compound	space group	system	method	remark	result
Ca₂NiPaO₆	P1	-	ML-r²SCAN+U	-	bulk modulus 136 GPa
La₂ZrGa₇ (100) surface	P4mm	-	ML-r2SCAN	-	E_surf 1.01 J m-2
Ag₂SO₄ (011) [Fddd]/Ge (110) [Fd3̄m], coincidence cell 2	-	-	ML-r²SCAN+rVV10 with HSE06 band edges	-	valence band offset ΔEv (positive if lower in Ge) -2.44 eV
La₅IrGa₂ (201) surface	Pbam	-	ML-r²SCAN+rVV10	-	electron work function 3.02 eV
amorphous Ti46Ta33Si21 oxide	-	-	ML-r2SCAN	a learned potential made the glass	predicted bandgap energy with band tails included 3.13 eV
a-(ZrO₂)₀.₆₆₃(Ta₂O₅)₀.₂₀₅(MgO)₀.₁₃₃	-	-	ML-r²SCAN+rVV10	a learned potential made the glass	formation energy -3.37 eV per atom
MgGa₂GeMo₂O₁₀	P1̄	-	ML-HSE06	-	ΔEf -1.98 eV per atom
ErHgBi	P63mc	(21-30) surface	ML-r2SCAN	-	electron work function 3.96 eV
In₂MgGeO₆	P2₁/c	-	ML-HSE06	-	static dielectric constant κ 16.0
SrCaS₂	Pmmn	-	ML-r2SCAN	-	isotope-pure κph at T = 300 K, averaged over directions (BTE, r2SCAN) 8.6 W/(m·K)
BaGaAlTe4	P4/nbm	Cr on Al's site	ML-r²SCAN+rVV10 with HSE06 band edges	further charges may be stable	(+/0) thermodynamic transition level above the valence band edge 0.41 eV
amorphous Al42La29Si29 oxide	-	-	ML-r2SCAN	a learned potential made the glass	formation energy -3.27 eV per atom
a-Si₇As₂₆Se₆₇ (at.%)	-	-	ML-HSE06	a learned potential made the glass	predicted band gap Eg excluding band-tail states 2.34 eV
Y3In12RhS16	P21/c	-	ML-r²SCAN+rVV10	-	effective mass of electrons 0.63 m_0
a-(Al₂O₃)₀.₃₄₂(HfO₂)₀.₄₈₃(BaO)₀.₁₇₄	-	-	ML-r²SCAN with HSE06's shift	a learned potential made the glass; this method failed a lab check	predicted Tauc gap energy ET 5.76 eV
C9H14Br2O2	P-1	-	ML-r²SCAN+rVV10	-	mh* 8.9 m_0
YCu3Te3	Pnnm	-	ML-r²SCAN+rVV10	-	mean linear CTE at 300 K 16.5 ×10⁻⁶ K⁻¹
Bi₂SnS₄	C2/m	-	ML-HSE06	-	predicted band gap Eg 0.85 eV
La5Y10Ta2In3	Immm	-	ML-r2SCAN	-	ΔEf -0.13 eV per atom
Y₆PdGe₂ (011̄2) surface	R3̄m	-	ML-r2SCAN	-	electron work function 3.01 eV
Zr₃₆Ga₁₄TeSe₇ (010) surface	Pmmn	-	ML-r2SCAN	-	electron work function 3.76 eV
interface of GaAsP (P content 43.75%) with GaAsSb (Sb content 43.75%), coherently strained to (001)-oriented GaAs	-	-	ML-HSE06 with spin–orbit coupling	this method failed a lab check	conduction band offset ΔEc (positive if lower in GaAs₀.₅₆₂₅P₀.₄₃₇₅) -0.09 eV
interface of KTaO₃ with SrZr₀.₂₅Sn₀.₇₅O₃, coherently strained to (001)-oriented SrTiO₃	-	-	an ML model of a dielectric-dependent hybrid with spin–orbit coupling	this method failed a lab check	valence band offset ΔEv (positive if lower in SrZr₀.₂₅Sn₀.₇₅O₃) 0.38 eV
Ca₂Zn₂Sn₃	Cmcm	-	ML-r2SCAN	-	modulus of elasticity in shear 26.2 GPa
BaSiO₃	R3c	neutral V_O center, O-rich	ML-r2SCAN	-	formation energy E_f 5.73 eV
a-Al₀.₇₇Hf₀.₂₃O₀.₉₆₅N₀.₄₃₃	-	-	ML-r²SCAN+rVV10	a learned potential made the glass	dens. 5.08 g cm⁻³
a-As₅₂Sb₉Te₁₀Se₂₉ (at.%)	-	-	ML-r²SCAN+D3	a learned potential made the glass	formation energy 0.04 eV per atom
K₃DyErSi₂AsO₁₁	P6₃/mcm	-	ML-r2SCAN	4f levels left out	predicted band gap Eg 3.92 eV
Be₂MnF₆	C2/c	-	ML-r²SCAN+U	-	mh* 22.4 m_0
La12MgTe8Pd2	P1	-	ML-r2SCAN	-	ΔEf -1.42 eV per atom
Au (111) on top of Mo-terminated Mo₂B (001)	-	-	ML-r²SCAN+rVV10	this method failed a lab check	work of interfacial separation per unit area 3.84 J m-2
Cs₂RbUTe₄	P2/m	-	ML-r²SCAN+rVV10	-	effective mass of electrons 4.3 m_0